Neither calculated nor measured, every value below is a machine-learned model's estimate of what the named method would find. Some random noise has been added.

The predicted interface segregation energy for one Ga atom in place of a host Si atom at the interface of Si(110) with an overlayer of Ta5B6 (remark: an idealized interface), using ML-predicted r2SCAN, is -1.1 eV.
The segregation energy (best interface site versus semiconductor bulk, negative values favour pile-up) obtained with ML-predicted r2SCAN for the Sr (fcc)/Ge(001) heterointerface hosting substitutional Zn on the Ge site (remark: an idealized interface) is -1.05 eV.
System: NiSi (MnP type) on SiGe(110) with a single Se atom replacing Si at the interface (remark: an idealized interface); functional: ML-predicted r2SCAN; best-site segregation energy: -1.04 eV.
Next is Au(001) deposited over a sheet density of 7.5e14 H atoms per cm² on Hf-ended orthorhombic perovskite-type SrHfO3(101) (remark: not checked against measurements), where ML-predicted r2SCAN puts the relaxed work of separation (cost per unit area of detaching the film, with the impurity on the more favourable face) at 0.33 J/m2.
Checked the ML-predicted r2SCAN segregation energy (final minus initial energy as the dopant leaves the semiconductor interior for the best interface site) for an extra Al atom between lattice sites where amorphous TiZrO4 meets Ge(001) (remark: an idealized interface; a learned potential made the glass) and got -5.85 eV.
According to ML-predicted HSE06, the pair binding energy for a pair of adjacent defects in ZrO2 comprising one Fe atom in place of a host Zr atom and N at an interstitial site (remark: all defects neutral) equals 2.5 eV.
Entry for Y at a site normally held by Si with a vacant lattice site as its nearest neighbour in Si: ML-predicted HSE06 binding energy (cost of moving the two defects far apart, all species neutral) = about 3.2 eV.
For the 1NN complex of the Sc interstitial with one Se atom in place of a host Si atom in SiGe, ML-predicted HSE06 gives the defect binding energy (pair and separate parts all uncharged, positive means bound) as about 1.33 eV.
Evaluating the neutral-pair binding energy for a single B interstitial paired with La on the Si sublattice at nearest-neighbour distance in SiGe, ordered as zinc blende (the real alloy is random) with ML-predicted HSE06 gives 2.5 eV.
For the interfacial work of separation for the W(110)/WSi2(101) (molybdenum disilicide structure) interface with 4.9 atoms of Cl per square nanometre (remark: this method has passed no lab check, and failed one on pairs that react), the ML-predicted r2SCAN+rVV10 value is 1.3 J/m².
Next is Bi on a host lattice site located at the Si(001)/RhSi boundary (remark: an idealized interface), where ML-predicted r2SCAN puts the segregation energy (final minus initial energy as the dopant leaves the semiconductor interior for the best interface site) at -1.19 eV.
In this work, the interface segregation energy (referenced to the dopant inside the semiconductor, negative if the best interface site attracts it) for an extra C atom between lattice sites at the boundary between Si(001) and a film of amorphous Hf2La2O7 (remark: an idealized interface; a learned potential made the glass) at the ML-predicted r2SCAN level is 0.14 eV.
Applied to Bi substituting for Si and a single vanadium atom replacing Ge side by side in SiGe, ML-predicted HSE06 gives the pairing energy (isolated neutral defects minus neutral pair, positive if bound) as 1.3 eV.
If ML-predicted r2SCAN is used for the Ti interstitial at the junction of Cd and Si(001) (remark: an idealized interface), the resulting interfacial segregation energy is -0.63 eV.
Turning to RuO2(110) (rutile structure) coated with Cu(111), with Cl at a dose of 1.1e15 cm^-2 at the boundary (remark: this method has passed no lab check, and failed one on pairs that react), the ML-predicted r2SCAN+rVV10 relaxed work of separation amounts to about 0.57 J/m².
Based on ML-predicted r2SCAN+rVV10, the relaxed film-substrate work of separation for an interface holding Zr at an areal density of 9.4 nm^-2 between Nb(110) and Ru-ended caesium chloride-type RuSi(111) (remark: this method has passed no lab check, and failed one on pairs that react) is estimated at 3.38 J/m2.
For P substituting for Ge as a nearest neighbour of a single Sr atom replacing Ge in SiGe, ordered as zinc blende (the real alloy is random), the pairing energy (isolated neutral defects minus neutral pair, positive if bound) expected from ML-predicted HSE06 is 1.6 eV.
Our ML-predicted HSE06 estimate of the pairing energy (isolated neutral defects minus neutral pair, positive if bound) for Co on the Sn sublattice with the Bi_O substitutional defect as its nearest neighbour in rutile SnO2 is 3.4 eV.
